Approximate values: calculated results with some random noise added.

For a system consisting of V_O-Hf_Zr in monoclinic ZrO2 (#14), the approximate r²SCAN minimum energy found with respect to the nearest pair for charge +2 and defect–defect distance 5.02 Å is 0.1 eV.
For substitutional In on Ge or Si sites at the Ge/Si0.25Ge0.75(001) interface (areal density 1.59 × 10¹⁴ cm⁻²) (remark: the alloy is an ordered stand-in), approximate HSE gives the partitioning energy (bulk Ge minus bulk Si0.25Ge0.75) as about -0.07 eV.
System: V_Al-mediated La_Al diffusion in θ-Al2O3 (#12, charge state -3) (remark: The r2SCAN search in the smaller supercell gave a path whose top lies 0.3 eV above this path's highest saddle in that same cell); functional: approximate r²SCAN; energy barrier for migration along [0 1 0]: about 3.2 eV.
At the approximate r²SCAN+rVV10 level, the Wad (unrelaxed) for the Ru(10-10)–monolayer BiOI interface is about 1.31 J/m².
For sample 7 of silicon contacted by amorphous Ti0.50Si0.50 with the Si atom at site 3 of plane 1 (adjacent to 4 Ti and 2 Si) replaced by As, the approximate HSE06 + spin-orbit coupling electron Schottky barrier shift ΔφBn is about -0.1 eV.
Our approximate r²SCAN+rVV10 with HSE06 band edges estimate of the conduction band offset Ec(HfSe3) − Ec(SnS2) for 1L-HfSe3/1L-SnS2 is -0.07 eV.
The value we adopt for the approximate HSE pairing energy (C_O× + F_O′ → (C_O-F_O)′, energy cost of separating the pair) of F_O-C_O in quartz (SiO2) (#154) (remark: C_O–F_O(-1) has rearranged away from the named sites) is 5.15 eV.
Note that the approximate HSE energy of partitioning from GaAs into AlAs for N replacing As at the interface between AlAs and the GaAs(001) substrate (areal density 1.56 × 10¹⁴ cm⁻²) is -1.2 eV.
Approximate r²SCAN with hybrid band edges puts the hole tunneling barrier for the GaN/amorphous Nb2Zr2O9 interface (remark: a learned potential made the glass) at about 1.35 eV.
With approximate r²SCAN, the W_sep (unrelaxed) for Nb3Al on amorphous ZrO2 (remark: a learned potential made the glass) is about 2.79 J/m².
